# Predictions of a model fitted to DFT for known or invented materials (not first-principles results)

Task: estimate the ML-r2SCAN with hybrid band edges result for the Ti₀.₇Hf₀.₃O₂/ML MoSe₂ interface (remark: a learned potential made the glass; this method failed a lab check).
Answer: conduction-edge offset (insulator minus the semiconductor) 0.4 eV

Task: estimate the ML-r2SCAN with HSE06's shift result for amorphous B78P14Sr8 oxide (remark: a learned potential made the glass; this method failed a lab check).
Answer: estimated Tauc bandgap Eg 7.6 eV

Q: What does ML-r2SCAN+rVV10 give for Pb(111) on MgF2(100) (rutile structure) (remark: this method failed a lab check)?
A: The ideal work of separation is 0.2 J m-2.

Task: estimate the ML-r2SCAN with HSE06's shift result for amorphous Ti34Se52Te14 (remark: a learned potential made the glass; this method failed a lab check).
Answer: estimated Tauc bandgap Eg 1.5 eV